Rough figures, taken from calculations and perturbed at random.

Evaluating the valence band offset of CdZnTe2 with respect to ScAlN2 for the P-4m2 CdZnTe2(100) [zincblende (110)]/Pmc21 ScAlN2(100) [wurtzite (11-20)] heterojunction with approximate r2SCAN+rVV10 with HSE06 band edges gives about 0.89 eV.
Method: approximate r2SCAN (VASP, unrelaxed); property: energy of segregation from the bulk; structure: Se for Si in plane 4 (site 1, with 1 Ge and 3 Si as neighbours) at a contact of amorphous Ti0.33(Si,Ge)0.67 on Si0.5Ge0.5, sample 2; value: -0.15 eV.
The approximate r²SCAN result for the change in band offsets (germanium relative to silicon) of Pb in place of Ge or Si at the interface of Ge on Si(110) (1.59×10¹⁴ per cm²) is about -0.01 eV.
We report the approximate r²SCAN ΔE_seg (Si0.75Ge0.25 bulk → interface) for the Si-on-Si0.75Ge0.25(001) heterojunction with Sb incorporated on an interfacial Ge or Si lattice site (at a coverage of 1.66 × 10¹⁴ atoms cm⁻²) (remark: the alloy is an ordered stand-in) as about 0.01 eV.
The approximate HSE metastable ε(2-/3-) − E_v for a complex of an oxygen vacancy and a substitutional lithium impurity at the beryllium site in bromellite (BeO) (remark: Li_Be–v_O(-3) is lower with its parts further apart) is 8.84 eV.
The E(d = 4.52 Å) − E(nearest pair) for q = -1 (lowest found) for a complex of substitutional germanium and substitutional aluminum in diamond cubic Si (Fd-3m, no. 227), according to approximate r²SCAN, is 0.2 eV.
Approximate r2SCAN+rVV10 with HSE06 band edges conduction band offset of LaRhO3 with respect to GaN for the Pnma LaRhO3(100)/F-43m GaN(110) heterojunction: -1.4 eV.
Method: approximate r2SCAN+rVV10 with HSE06 band edges; property: valence band offset of PbI2 with respect to PbO; structure: PbO on PbI2 (remark: this method failed a lab check: barrier for holes); value: about -1.2 eV.
For a Σ5 (100) twist grain boundary in Cu with a vacancy at the loose site, we find the approximate r2SCAN (VASP, on a learned potential's structure, cutoff ev: 450, mesh ang: 32) segregation energy normalized by the number of defects to be about -1.0 eV.
With the approximate r2SCAN+rVV10 functional, the ideal work of separation for Fm-3m Rh(111) on a P63/mmc SrIn2P2(0001) substrate (remark: this method failed a lab check: work of separation) works out to about 2.63 J/m2.
Here the energy change on moving the impurity from the main interface site to the Al site in the second atomic layer of In0.5Al0.5As for the Sn-for-Al or Sn-for-In substitution at the heterointerface of In0.5Al0.5As on (001)-oriented InP (at a coverage of 1.43 × 10¹⁴ atoms cm⁻²) is given by approximate r²SCAN as 0.10 eV.
The approximate r²SCAN number for the metastable ε(-/2-) − E_v of a complex of a substitutional silicon impurity at the zirconium site and a substitutional germanium impurity at the zirconium site in monoclinic ZrO2 is about 2.6 eV.
